Estimates for ideal, clean interfaces

{"compound": "I41/amd tin(110)/Ccce AuSn4(001)", "method": "ML-estimated r2SCAN+rVV10", "ideal work of separation [J/m²]": 0.98}
{"compound": "P2/c magnesium tungstate (010)/Pm-3m thallium chloride (100)", "method": "ML-estimated r2SCAN+rVV10", "ideal work of separation [J/m²]": 0.18}
{"compound": "P6/mmm NdGa2(10-11) on P63/mmc Zr2InN(0001)", "method": "ML-estimated r2SCAN+rVV10", "ideal work of separation [J/m²]": 3.01}
{"compound": "P4/nmm zirconium silicon selenide (001)/F-43m zinc selenide (100)", "method": "ML-estimated r2SCAN+rVV10", "remark": "this method failed a lab check: work of separation", "ideal work of separation [J/m²]": 0.28}